{"compound": "cubic CaNiSi", "space_group": "P2_13", "system": "neutral vacancy on the silicon sublattice (V_Si), under silicon-rich conditions", "method": "ML-DFT-r2SCAN", "formation energy E_f [eV]": 3.14}
{"compound": "tetragonal ordered ZnSn0.5Si0.5P2", "space_group": "I-4", "method": "ML-DFT-r2SCAN", "hole effective mass [m_0]": 0.47}
{"compound": "monoclinic In7Sn5Bi", "space_group": "Cm", "system": "neutral vacancy on the bismuth sublattice (V_Bi), under bismuth-rich conditions", "method": "ML-DFT-r2SCAN", "formation energy E_f [eV]": 0.73}
{"compound": "SrTaN2", "space_group": "P21/m", "method": "ML-DFT-r2SCAN", "room-temperature resistivity [uOhm cm]": 70}
{"compound": "orthorhombic Sc4SnO7", "space_group": "Pmn2_1", "method": "ML-DFT-r2SCAN", "remark": "without LO-TO splitting", "highest optical phonon frequency at Γ [1/cm]": 708}
{"compound": "orthorhombic CsI7", "space_group": "Cmcm", "system": "(131) surface plane", "method": "ML-r2SCAN+rVV10", "ionization energy [eV]": 5.97}
{"compound": "tetragonal VNi15Ge4", "space_group": "P4/mmm", "method": "ML-DFT-r2SCAN", "incompressibility [GPa]": 221}
{"compound": "monoclinic Sb2Te3", "space_group": "C2/m", "method": "ML-DFT-r2SCAN", "elastic shear modulus [GPa]": 11.9}